Estimated by a model fitted to DFT

Formula & Functional & Remark & Result \\
\hline
tetragonal Hf2Ge(112)/B2 HoHg(111) & surrogate r2SCAN+rVV10 & - & ideal work of separation (W_sep) 3.12 J/m^2 \\
tetragonal molybdenum dioxide (001)/trigonal Co2AlSi2(11-20) & surrogate r2SCAN+rVV10 & - & ideal work of separation (W_sep) 1.98 J/m^2 \\
tetragonal tristrontium silicate (110)/orthorhombic perovskite yttrium scandate (110) & surrogate r2SCAN+rVV10 & - & ideal work of separation (W_sep) 1.69 J/m^2 \\
body-centered cubic tantalum(110)/monoclinic yttrium orthosilicate (20-1) & surrogate r2SCAN+rVV10 & this method failed a lab check: work of separation & ideal work of separation (W_sep) 1.75 J/m^2 \\
hafnium(0001) coating on rutile-structured germanium dioxide (100) & surrogate r2SCAN+rVV10 & this method failed a lab check: a work of adhesion's change between two substrates & separation work 5.82 J/m^2 \\
cubic rubidium sulfide (110)/cubic zinc sulfide (110) & surrogate r2SCAN+rVV10 & - & ideal work of separation (W_sep) 0.68 J/m^2 \\
B2 SmRh(110)/hexagonal vanadium aluminum carbide (0001) & surrogate r2SCAN+rVV10 & - & ideal work of separation (W_sep) 3.69 J/m^2 \\
V(110) on B-ended ZrB2(0001) (aluminium diboride structure) & surrogate r2SCAN+rVV10 & this method has passed no lab check, and failed one on pairs that react & separation work 6.8 J/m^2 \\
tetragonal Si3Ge(112) [diamond structure (110)]/tetragonal magnesium fluoride (100) & surrogate r2SCAN+rVV10 & - & ideal work of separation (W_sep) 0.36 J/m^2 \\
P63/mmc TaS2(0001) on Im-3m K(111) & surrogate r2SCAN+rVV10 & - & ideal work of separation (W_sep) 1.5 J/m^2 \\
Cmcm YSi(111) on P-62m Pd2Ge(10-10) & surrogate r2SCAN+rVV10 & - & ideal work of separation (W_sep) 2.8 J/m^2 \\
Al3Sc(111) coating on Ta-terminated ditantalum nitride (10−11) & surrogate r2SCAN+rVV10 & this method has passed no lab check, and failed one on pairs that react & separation work 3.5 J/m^2 \\